Predictions of a model fitted to DFT.

ML-r²SCAN+rVV10 run on B5H8Br2O2 in #111 finished: effective hole mass for density of states calculations = 7.4 m_e
ML-r2SCAN meta-GGA run on SMgPdGa2 in #44 finished: product of resistivity and electron mean free path along the most favourable axis = 14.5 ×10⁻¹⁶ Ω m²
ML-r²SCAN+SOC run on C15H13ClN2O in #5 finished: r2SCAN Eg w/ SOC = 3.31 eV
ML-r2SCAN meta-GGA run on Al15B5Pb8I4O36 in P21/c finished: estimated minimum direct band gap with spin-orbit coupling = 2.60 eV